# Properties predicted by machine learning for known or invented materials (not first-principles results)

We ran ML-r2SCAN on a neutral P vacancy (V(P)) in trigonal PS2Sc2Tl (space group P-3m1) (P-rich conditions) and found that its formation enthalpy is 3.25 eV.
We ran ML-r2SCAN+U on a neutral O vacancy (V(O)) in orthorhombic BeK5Mn6O13 (space group Immm) (O-rich conditions) and found that its formation enthalpy is 2.92 eV.
When a neutral Se vacancy (V(Se)) in orthorhombic HfK2Se3 (space group Cmcm) (Se-rich conditions) is calculated with ML-r2SCAN+rVV10, the formation enthalpy is 4.04 eV.
When a neutral As vacancy (V(As)) in triclinic As4BGe4PZn2 (space group P-1) (As-rich conditions) is calculated with ML-r2SCAN+rVV10, the formation enthalpy is 2.50 eV.
When a neutral Ir vacancy (V(Ir)) in cubic AlCoIrNb (space group F-43m) (Ir-rich conditions) is calculated with ML-r2SCAN, the formation enthalpy is 3.36 eV.
When a neutral O vacancy in LuScAl2O6 (space group Ibca) (O-rich) is calculated with ML-r2SCAN, the formation enthalpy is 6.80 eV.
When a neutral O vacancy in MgZrGe3O9 (space group R-3) (O-rich) is calculated with ML-r2SCANh, the formation enthalpy is 5.23 eV.
When a neutral Sn vacancy (V(Sn)) in orthorhombic ordered CuSn0.5Si0.5Se2 (space group Pmn2_1) (Sn-rich conditions) is calculated with ML-r2SCAN, the formation enthalpy is 1.05 eV.
When a neutral Te vacancy (V(Te)) in orthorhombic Al7TeTi4 (space group I2_12_12_1) (Te-rich conditions) is calculated with ML-r2SCAN, the formation enthalpy is 2.51 eV.
We ran ML-r2SCAN on a neutral Bi vacancy in SbBi7O12 (space group I212121) (Bi-rich) and found that its formation enthalpy is 2.48 eV.
When a neutral C vacancy in ZrMo3C4 (space group Pm-3m) (C-rich) is calculated with ML-r2SCAN, the formation enthalpy is -0.73 eV.
We ran ML-r2SCAN on a neutral Se vacancy in Y5SiSe5 (space group C2/m) (Se-rich) and found that its formation enthalpy is 4.65 eV.
When a neutral Rh vacancy in Rh2MgSn (space group I4/mmm) (Rh-rich) is calculated with ML-r2SCAN, the formation enthalpy is 1.18 eV.
When a neutral Zr vacancy in Hf5Zr6N15 (space group C2/m) (Zr-rich) is calculated with ML-r2SCAN, the formation enthalpy is 8.62 eV.
We ran ML-r2SCAN on a neutral W vacancy in W3C2 (space group Pnma) (W-rich) and found that its formation enthalpy is 1.73 eV.
When a neutral O vacancy (V(O)) in orthorhombic Fr3N3O3SiTi2 (space group Pbca) (O-rich conditions) is calculated with ML-r2SCAN, the formation enthalpy is 6.04 eV.